Rough figures, taken from calculations and perturbed at random

compound  space group  case  method  result
hexagonal La2O3  -  Ge on La's site next to interstitial O  approximate HSE06  E_C − ε(+3/+2) 4.37 eV
baddeleyite-type HfO2  -  Ta_Hf substitutional defect immediately neighbouring N substituting for O  approximate HSE06  0/-1 level below the conduction band minimum 0.47 eV
wurtzite ZnO  -  nearest-neighbour pair of an empty Zn lattice site and In occupying one Zn site  approximate HSE06  E_C − ε(0/-1) 1.71 eV
bixbyite In2O3  Ia-3  Mg on In's site next to N on O's site  approximate HSE06  charge transition level (+2/+1) below the conduction band minimum 0.91 eV